Approximate values: calculated results with some random noise added.

For a system consisting of a substitutional In impurity (Ge or Si site) at the Ge-on-Si(110) interface (1.59×10¹⁴ per cm²), the approximate hybrid DFT (HSE06) E(Ge site, interior of Ge) − E(main interface site) is about -0.1 eV.
As for Ge on (001)-oriented Si0.25Ge0.75 with B occupying Ge or Si lattice sites at the interface (1.59×10¹⁴ per cm²) (remark: the alloy is an ordered stand-in), the E(Ge site, interior of Ge) − E(main interface site) with approximate hybrid DFT (HSE06) comes out at about -0.1 eV.
In the case of substitutional Mg on Ge or Si sites at the Si/Si0.75Ge0.25(001) heterointerface (1.66×10¹⁴ per cm²) (remark: the alloy is an ordered stand-in), the E(Si site, 2nd Si0.75Ge0.25 atomic layer) − E(main interface site) from approximate hybrid DFT (HSE06) is about 0.00 eV.
We consider Al incorporated on Ga or In sites at the In0.5Ga0.5P/GaAs(001) heterojunction interface (1.56×10¹⁴ per cm²), for which the approximate hybrid DFT (HSE06) ΔE vs. main interface site (In site, In0.5Ga0.5P atomic layer 1) is about 0.03 eV.
If you need the E(P site, 2nd In0.5Al0.5P atomic layer) − E(main interface site) for In0.5Al0.5P on (001) In0.5Ga0.5P with N substitution for P at the interface (1.55×10¹⁴ per cm²), approximate DFT (r2SCAN) gives about 0.00 eV.
As for Li as an interstitial at the interface of GaAs on Ge(110) (1.46×10¹⁴ per cm²), the interstitial site energy in the bulk-like region of Ge, referenced to the main interfacial site with approximate DFT (r2SCAN) comes out at about -0.06 eV.
Note on Ge on (001)-oriented Si0.25Ge0.75 with Bi occupying Ge or Si lattice sites at the interface (1.59×10¹⁴ per cm²) (remark: the alloy is an ordered stand-in): E(Ge site, interior of Ge) − E(main interface site) with approximate DFT (r2SCAN) is about 0.0 eV.
The approximate hybrid DFT (HSE06) result for the ΔE vs. main interface site (Ge site, Si0.5Ge0.5 atomic layer 1) of Te substituting for Ge or Si at the Si0.5Ge0.5/Si(110) heterointerface (1.19×10¹⁴ per cm²) (remark: the alloy is an ordered stand-in) is 0.01 eV.
Estimated relative energy (substituting for Si in atomic layer 3 of Si0.75Ge0.25, vs. main interface site) for substitutional N on Ge or Si sites at the Si/Si0.75Ge0.25(001) heterointerface (1.66×10¹⁴ per cm²) (remark: another sort of site lies lower; the alloy is an ordered stand-in; a nearly equal site gives another shift) (approximate hybrid DFT (HSE06)): 0.1 eV.
For reference, the approximate DFT (r2SCAN) ΔE vs. main interface site (In site, InP atomic layer 1) for Zn in place of Ga or In at the interface of In0.5Ga0.5As on InP(001) (1.43×10¹⁴ per cm²) is 0.02 eV.
The approximate DFT (r2SCAN) data give the E_rel of an interstitial in the Si0.5Ge0.5 interior vs. the main interface site for N_Ge or N_Si at the Si0.5Ge0.5/Ge(001) heterointerface (1.55×10¹⁴ per cm²) (remark: another sort of site lies lower; the alloy is an ordered stand-in) as about -1.10 eV.
Estimated energy on the P site in the fourth atomic layer of InP relative to the main interface site for Sb incorporated on As or P sites at the In0.5Al0.5As/InP(001) heterojunction interface (1.43×10¹⁴ per cm²) (approximate hybrid DFT (HSE06)): 0.02 eV.
With exchange and correlation described by approximate DFT (r2SCAN), the substitutional impurity energy on the aluminum site in the bulk region of In0.5Al0.5As, referenced to the principal interface site for Mn substituting for Al, Ga or In at the In0.5Al0.5As/In0.5Ga0.5As(001) interface (1.44×10¹⁴ per cm²) is about 0.03 eV.
Property: E(Ge site, interior of Ge) − E(main interface site); system: Se in place of Ge or Si at the interface of Ge on Si(111) (1.95×10¹⁴ per cm²); approximate DFT (r2SCAN) value: 0.18 eV.
The value we adopt for the approximate DFT (r2SCAN) relative energy (substituting for Ga in atomic layer 3 of GaN, vs. main interface site) of Ge incorporated on Al or Ga sites at the Al0.25Ga0.75N/GaN(0001) heterojunction interface (2.85×10¹⁴ per cm²) is about -0.03 eV.
Within approximate hybrid DFT (HSE06), the substitutional impurity energy on the phosphorus site in the bulk region of InP, referenced to the principal interface site for C in place of As or P at the interface of In0.5Ga0.5As on InP(001) (1.43×10¹⁴ per cm²) comes to 0.25 eV.
With the approximate hybrid DFT (HSE06) functional, the ΔE vs. main interface site (Si site, Si0.75Ge0.25 atomic layer 1) for Zn substituting for Ge or Si at the Si0.75Ge0.25/Si(001) heterointerface (1.69×10¹⁴ per cm²) (remark: the alloy is an ordered stand-in) works out to 0.2 eV.
With approximate DFT (r2SCAN), the energy for Si-site substitution in the sixth atomic plane of Si with respect to the main interfacial site for Sb substituting for Ge or Si at the Si0.5Ge0.5/Si(111) heterointerface (1.95×10¹⁴ per cm²) (remark: the alloy is an ordered stand-in) is about -0.02 eV.
